Neural-network predictions for real and hypothetical materials (not simulated directly)

| crystal | space group | functional | result |
|---|---|---|---|
| strontium hexafluorosilicate | R-3m, #166 | ML-r2SCAN meta-GGA | AU 1.86 |
| Li3O | R-3c | ML-r2SCAN meta-GGA | heat of formation with spin-orbit effects included -1.39 eV atom⁻¹ |